A machine-learned model estimated all of the following values to approximate the stated functional; they are not calculations or measurements. Some random noise has been added.

Next is one N atom in an interstitial position attached to a cluster of three Sb substituted next to a vacancy in germanium, where ML-estimated HSE06 puts the capture energy (drop in energy on adding one neutral interstitial to the neutral cluster) at 1.6 eV.
The neutral-interstitial binding energy that ML-estimated HSE06 assigns to an interstitial Na atom held at the vacancy-dopant cluster Te2V in diamond-cubic Ge (Fd-3m) is 1.2 eV.
As for a complex of a tantalum interstitial defect and sodium incorporated on the germanium sublattice in zinc-blende Si0.5Ge0.5 (an ordered alloy), the E_b for neutral defects (positive = bound) with ML-estimated HSE06 comes out at 2.5 eV.
In this work, the overall binding energy for a vacancy decorated with two Si and one Bi on adjacent substitutional sites in diamond-cubic Ge (remark: all defects neutral) at the ML-estimated HSE06 level is 1.94 eV.
Turning to interstitial Al next to interstitial Zn in zinc-blende GaAs (F-43m), the ML-estimated HSE06 Eb (positive = bound) for neutral defects amounts to 0.5 eV.
The ML-estimated HSE06 functional places the binding energy of the complex (neutral defects, positive = bound) for the Mn-N pair (Mn_i–N_i) in ceria (cerium dioxide) at 3.3 eV.
As for the Pb(001)/C40-structured TaSi2(10-11) interface with S at 0.89 monolayer coverage (remark: not checked against measurements), the interfacial work of separation (both surfaces relaxed, impurity retained by the one that binds it more strongly) with ML-estimated r²SCAN comes out at 0.2 J/m^2.
Checked the ML-estimated r²SCAN segregation energy for one Te atom in place of a host Si atom where Ni meets Si(001) (remark: an idealized interface) and got about -2.4 eV.
The ML-estimated r2SCAN+rVV10 value of the work of separation after relaxation for the Cd(0001)/lithium niobate-structured LiTaO3(11-20) interface with an amount of C equivalent to 0.91 ML (remark: this method failed a lab check: a work of adhesion's change between two substrates) is about 0.6 J/m^2.
Checked the ML-estimated r2SCAN+rVV10 relaxed interfacial work of separation for the Cu(111)/rock salt-structured TiN(001) boundary decorated with an amount of S equivalent to 0.38 ML (remark: this method has passed no lab check, and failed one on pairs that react) and got 1.5 J/m^2.
As for the complex formed by oxygen in an interstitial position and antimony substituting for fluorine in fluorite CaF$_2$, the E$_{bind}$ for neutral pair from neutral constituents (isolated defects minus complex) with ML-estimated HSE06 comes out at 5.3 eV.
In the case of Ni(111) on rutile-structured RuO2(110) with 2.6 atoms/nm² of B trapped beneath the film (remark: not checked against measurements), the work of separation from ML-estimated r²SCAN is about 1.87 J/m^2.
The ML-estimated r²SCAN number for the solute segregation energy (energy with the dopant at its preferred interface site less that with it in the semiconductor) of interstitial Pt where amorphous HfO2 meets Si(001) (remark: an idealized interface; a learned potential made the glass) is about -0.51 eV.
Entry for the Fᵢ–Zn_Al center in theta-Al₂O₃: ML-estimated HSE06 binding energy (positive if they attract) (between neutral defects) = about 0.6 eV.
Going by ML-estimated r2SCAN+rVV10, the relaxed work of separation (impurity left on the energetically preferred surface) for an interface holding 9.7 B atoms per square nanometre between Au(111) and rock salt-structured HfN(110) (remark: this method has passed no lab check, and failed one on pairs that react) should be 2.59 J/m^2.
In the ML-estimated r²SCAN description of the B_i defect at the boundary between Si(111) and a film of Sc5Si3 (Mn5Si3 type) (remark: an idealized interface), the interfacial dopant segregation energy is about -2.8 eV.
